formula; method; remark; result
Ru(0001)–LiYF4(112) interface; ML-r2SCAN+rVV10 with HSE06 band edges; -; n-type Schottky barrier height 4.2 eV
melt-quenched amorphous SiScON (28.7 at.% Si, 7.6 at.% Sc, 53.5 at.% O and 10.2 at.% N); ML-r²SCAN; a learned potential made the glass; form. energy -2.7 eV per atom